Q: What does ML-r²SCAN give for Al2AuC3Fe6Ti2 [P-3m1, trigonal]?
A: The estimated band-gap energy is 0.00 eV.

Q: What does ML-r²SCAN give for LaAu4Sn12 [Im-3]?
A: The estimated band-gap energy is 0.00 eV.

Q: What does ML-r²SCAN give for Ca5MgSr2Zn2 [P4/mbm, tetragonal]?
A: The estimated band-gap energy is 0.00 eV.

Q: What does ML-r²SCAN give for Ba2ScNpO6 [Fm-3m]?
A: The estimated band-gap energy is 0.91 eV.

Q: What does ML-r²SCAN+rVV10 give for Ge5Pt5Sc6Zn4 [P4/nmm, tetragonal]?
A: The estimated band-gap energy is 0.00 eV.

Task: estimate the ML-r²SCAN result for BiHf15N8 [P31m, trigonal].
Answer: estimated band-gap energy 0.00 eV

Task: estimate the ML-r²SCAN+rVV10 result for C12H10CdN6O3 [P-1, triclinic].
Answer: estimated band-gap energy 3.08 eV

Task: estimate the ML-r²SCAN+rVV10 result for Mg2AuInSe4 [I-42m].
Answer: estimated band-gap energy 1.05 eV

Task: estimate the ML-r²SCAN result for Ge3Sr2W10Y3 [P1, triclinic].
Answer: estimated band-gap energy 0.00 eV

Q: What does ML-r²SCAN give for Fe2Mn12NbNdTi [Cmmm, orthorhombic] (remark: 4f levels left out)?
A: The estimated band-gap energy is 0.00 eV.

Q: What does ML-r²SCAN give for Ga2MgO7Sc2 [Pm, monoclinic]?
A: The estimated band-gap energy is 3.74 eV.

Task: estimate the ML-r²SCAN+rVV10 result for CuKTe3U [Cmcm, orthorhombic].
Answer: estimated band-gap energy 0.38 eV